the YIr2–c-BN(110) interface was studied in ML-r2SCAN, where its interface energy equals 3.66 J m⁻².
Within ML-r2SCAN, the Zr5Ge3–Si(110) interface, with segregated S is found to have an interface energy of 0.02 J m⁻².
Within ML-r2SCAN, the FeB4–CdTe(001) interface is found to have an interface energy of 1.86 J m⁻².
PdSn4 on AlGaN2(10-10) was studied in ML-r2SCAN, where its interface energy equals 1.55 J m⁻².